Surrogate-model predictions for possibly hypothetical materials.

ML-r2SCAN gives Ni3Ta on amorphous SiO2 (remark: a learned potential made the glass) a unrelaxed work of separation of 0.88 J/m².
ML-r2SCAN+rVV10 with HSE06 band edges predicts that fluorine substituting for selenium in orthorhombic SiSeS (space group Cmmm) (remark: further charges may be stable) has a transition level above valence band (0/-1) of 2.09 eV.
ML-r2SCAN+rVV10 gives cubic Ta4GaTe4S4 (space group F-43m) a plasma frequency of 0.96 eV.
ML-r2SCAN+rVV10 gives the Ti3C2Cl2/ML MoS2 contact a unrelaxed work of separation of 0.29 J/m².